# ML estimates for materials that may not exist (not calculations)

melt-quenched amorphous 83SnO$_2$–17ZrO$_2$ (mol%) / ML-r²SCAN+rVV10 (remark: a learned potential made the glass) / material density: 6.36 g/cm^3
Ga$_{0.75}$In$_{0.25}$As/Al$_{0.75}$Ga$_{0.25}$As$_{0.6875}$Sb$_{0.3125}$ interface grown on Ge(110) / ML-HSE06+SOC (remark: this method failed a lab check) / CBM of Al$_{0.75}$Ga$_{0.25}$As$_{0.6875}$Sb$_{0.3125}$ relative to In$_{0.25}$Ga$_{0.75}$As: 0.23 eV
interface between Cr(110) and ZnO(11$\bar{2}$0) (wurtzite type) / ML-r²SCAN+rVV10 with HSE06 band edges / electron injection barrier: -0.31 eV
BaAu$_2$Sn$_4$ (space group P4$_2$/mnm) / ML-DFT-r2SCAN / Drude plasma frequency: 4.04 eV
Sr$_3$Si$_2$B$_6$O$_{16}$ (space group P$\bar{1}$), neutral missing B atom, B-rich / ML-DFT-r2SCAN / defect formation enthalpy ΔH$_f$: 9.44 eV
Zn$_4$Te$_3$Se (space group P$\bar{4}$3m), Au interstitial defect / an ML model of the study of a defect (r²SCAN+rVV10, against HSE06's band edges) (remark: further charges may be stable) / defect formation energy at mid-gap under the most favorable growth conditions: 1.68 eV
ZrNi$_9$Te$_2$ (space group P4/mmm) / ML-DFT-r2SCAN / Drude plasma frequency: 2.55 eV
SrMg$_2$Sb$_2$ (space group P$\bar{3}$m1) / ML-DFT-r2SCAN / r2SCAN-calculated ε$_{inf}$: 8.5
YSc$_3$O$_6$ (space group Ia$\bar{3}$), Mg substitutional on Y / ML-DD-RSH-CAM (remark: further charges may be stable) / donor level (+/0) above E$_v$: 1.51 eV
cubic HfW$_2$(111)/wurtzite-derived Zn$_2$PN$_3$(100) / ML-r²SCAN+rVV10 with HSE06 band edges (remark: this method failed a lab check) / electron injection barrier: 1.76 eV
InAs/InP$_{0.9375}$As$_{0.0625}$ interface grown on In$_{0.125}$Ga$_{0.875}$Sb(001) / ML-HSE06+SOC (remark: this method failed a lab check) / VBM of InAs relative to InAs$_{0.0625}$P$_{0.9375}$: 0.18 eV
Cs$_2$Ag (space group P4$_2$/mnm), (110) surface / ML-DFT-r2SCAN / surface formation energy: 0.09 J/m²
SiRh$_4$ (space group Cmmm), neutral missing Si atom, Si-rich / ML-DFT-r2SCAN / defect formation enthalpy ΔH$_f$: 3.75 eV
amorphous Zr31Hf29Ti27Y13 oxide / ML-r²SCAN with HSE06's shift (remark: a learned potential made the glass; this method failed a lab check) / predicted Tauc bandgap E$_g$: 4.41 eV
Ba$_3$CaSi$_2$ (space group Ibam), Cu substitutional on Ba / ML-DFT-HSE06 (remark: further charges may be stable) / acceptor level (0/-) above E$_v$: 0.06 eV
Mn$_6$Al$_4$V$_5$Ge$_3$ (space group P6$_3$/mmc), (10$\bar{1}$1) surface / ML-DFT-r2SCAN / surface formation energy: 1.82 J/m²